These calculated values have been blurred a little, so none is exact

{"formula": "Si", "case": "nearest-neighbor C(Si)–Na(i) pair", "xc": "approximate HSE", "remark": "the host may rearrange around C_Si–Na_i(-1)", "E(+1/−1) - E_VBM [eV]": 1.32}
{"formula": "beta-Si3N4", "case": "nearest-neighbor Ge(Si)–O(N) pair", "xc": "approximate HSE", "remark": "the host may rearrange around Ge_Si–O_N(-3); some electrons of Ge_Si–O_N(-3) may be the host's own; the host may rearrange around O_N(-3); some electrons of O_N(-3) may be the host's own", "pairing energy (Fermi energy at the conduction band edge, > 0 is attractive) [eV]": -0.66}
{"formula": "monoclinic ZrO2", "case": "nearest-neighbor C(O)–La(Zr) pair", "xc": "approximate HSE", "E(0/−1) - E_VBM [eV]": 3.39}
{"formula": "GaN", "case": "nearest-neighbor Ca(Ga)–F(N) pair", "xc": "approximate HSE", "E(+1/−1) - E_VBM [eV]": 2.92}
{"formula": "ferroelectric orthorhombic HfO2", "case": "nearest-neighbor F(O)–O(i) pair", "xc": "approximate HSE", "remark": "the host may rearrange around F_O–O_i(+2)", "pairing energy (F(O)^{+1} + O(i)^{+1} ⇌ (F(O)-O(i))^{+2}, > 0 is attractive) [eV]": -0.22}
{"formula": "hexagonal La2O3", "sg": "P-3m1", "case": "nearest-neighbor Hf(La)–V(La) pair", "xc": "approximate HSE", "remark": "a level of Hf_La(0) may be missing", "pairing energy (Hf(La)^{0} + V(La)^{-3} ⇌ (Hf(La)-V(La))^{-3}, > 0 is attractive) [eV]": 0.73}
{"formula": "α-quartz SiO2", "sg": "P3221", "case": "interstitial Ga diffusion, q = +1", "xc": "approximate HSE", "migration barrier along [0 0 1] [eV]": 0.24}
{"formula": "rutile (TiO2)", "case": "nearest-neighbor F(O)–Nb(Ti) pair", "xc": "approximate HSE", "remark": "sensitive to the host's soft mode", "E(+1/0) - E_VBM [eV]": 2.77}